Estimates, from a fitted model

For each compound: ML-estimated Debye temperature θ_D [K]; ML-estimated shear modulus [GPa]; ML-estimated enthalpy of formation [eV/atom]; ML-estimated bulk modulus [GPa]; ML-estimated melting point [K]
Ni1.07Co0.93 | 460, 80, -0.03, 190, 1700
Na3Zn2SbO6 | 477, 55, -1.9, 103, 1600
Mn0.86Co1.14Ge | 386, 66, -0.24, 139, 1300
Ag0.011Hg0.989Te | 138, 14, -0.16, 42.3, 900
SrSn0.2Ge0.8P | 286, 30, -0.8, 48.2, 1400
Mn0.1Pt0.9 [Fm-3m] | 252, 79, -0.15, 258, 1900
In0.31Ga0.69Sb [F-43m] | 243, 29, -0.18, 54, 860
MoZr | 292, 46, -0.12, 149, 2200